The following values are all machine-learning estimates of the named functional's results, rather than calculations or measurements. Some random noise has been added.

According to ML-predicted r2SCAN, the segregation energy (negative when the best interface site is more stable than a site inside the semiconductor) for the ScIr (relaxed from COD 1537629)/SiGe(110) interface with B on the Si sublattice (remark: an idealized interface) equals -0.37 eV.
The entry for one Pt atom in an interstitial position placed at the PtSi (MnP type)-on-Ge(111) interface (remark: an idealized interface) records the ML-predicted r2SCAN segregation energy (dopant energy at the best interface site minus that inside the semiconductor) as about -1.92 eV.
The entry for F at an interstitial site at the buried interface of Ti2In5-covered Si(001) (remark: an idealized interface) records the ML-predicted r2SCAN dopant segregation energy as about -2.1 eV.
Density functional theory with ML-predicted r2SCAN puts the segregation energy per atom (most stable interface position minus a position inside the semiconductor) for a substitutional B atom at the junction of K and Si(111) (remark: an idealized interface) at 0.02 eV.
Within ML-predicted r2SCAN, the interface segregation energy for the Mn_i defect in the interfacial region of Mo3Si/Si(111) (remark: an idealized interface) comes to -1.4 eV.
For substitutional As at the interface of WC on Si(001) (remark: an idealized interface), ML-predicted r2SCAN gives the solute segregation energy (energy with the dopant at its preferred interface site less that with it in the semiconductor) as -0.6 eV.
Within the ML-predicted r2SCAN approximation, the interface segregation energy (lowest-energy interface site minus semiconductor bulk site) for a single As atom replacing Si at the buried interface of Pb-covered SiGe(110) (remark: an idealized interface) takes the value -1.2 eV.
As for P on a host lattice site placed at the Ti-on-Si(001) interface (remark: an idealized interface), the interface segregation energy (lowest-energy interface site minus semiconductor bulk site) with ML-predicted r2SCAN comes out at -1.5 eV.
ML-predicted r2SCAN | In on the Si sublattice in the interfacial region of IrSn2 (relaxed from COD 9009019)/Si(110) (remark: an idealized interface) | energy of segregation (dopant at the optimal interface site minus dopant in the semiconductor) | about -2.06 eV
In the ML-predicted r2SCAN description of Se substituting for Ge at the Ge(001) face beneath a layer of Cr (remark: an idealized interface), the energy of segregation (dopant at the optimal interface site minus dopant in the semiconductor) is -2.28 eV.
The segregation energy (final minus initial energy as the dopant leaves the semiconductor interior for the best interface site) obtained with ML-predicted r2SCAN for the RhBi/Si(001) interface with a single As atom replacing Si (remark: an idealized interface) is -0.7 eV.
For the energy of segregation (dopant at the optimal interface site minus dopant in the semiconductor) for a single Pt interstitial at the buried interface of Ga-covered Si(001) (remark: an idealized interface), the ML-predicted r2SCAN value is -1.95 eV.
When the Ag_i defect at the Li (bcc)/Si(111) interface (remark: an idealized interface) is treated with ML-predicted r2SCAN, the energy of segregation (dopant at the optimal interface site minus dopant in the semiconductor) is -3.00 eV.
With the ML-predicted r2SCAN functional, the segregation energy per dopant atom for the Al (fcc)/Si(001) interface with one Li atom in an interstitial position (remark: an idealized interface) works out to about -0.7 eV.
We consider ScNiGa2 on Si(001) with an interstitial N atom at the interface (remark: an idealized interface), for which the ML-predicted r2SCAN segregation energy (minimum dopant energy over interface sites minus its energy within the semiconductor) is -2.70 eV.
With exchange and correlation described by ML-predicted r2SCAN, the interface segregation energy (lowest-energy interface site minus semiconductor bulk site) for Se substituting for Ge at the plane of contact between Gd3Si5 and Ge(001) (remark: an idealized interface) is about -4.4 eV.
